Learned estimates of DFT results for materials that may not exist.

With ML-r2SCAN, we obtain for NaSr$_{3}$RuO$_{6}$ in R-3c a spacing of the two lowest CBs of 0.01 eV.

Calculations on Fe$_{2}$ZrAl in Fm-3m with ML-r2SCAN yield a phonon cutoff frequency of 318 cm⁻¹.

With ML-r2SCAN, we obtain for Ba$_{3}$MgAu in C2/m a cell volume per atom of 44.5 Å3/atom.

With ML-r2SCAN, we obtain for CuNi$_{2}$Al in P1 a Debye temp. (from avg. phonon frequency) of 424 K.

With ML-r2SCAN, we obtain for Ni$_{3}$RhPd in P-1 a Fermi-level spin polarization magnitude of 66.9 %.

Calculations on Rb4AgAuP2 in C2/m with ML-r2SCAN+rVV10 yield a bulk modulus (K) of 23 GPa.

Calculations on ordered Mg$_{0.5}$Zn$_{1.5}$Ir in Cmmm with ML-r2SCAN yield an ε$_{2}$ at 0.5 eV excluding the intraband (Drude) term of 27.9.

With ML-r2SCAN, we obtain for MgGeC in P-3 a magnetization M of 0.000 μ_B/atom.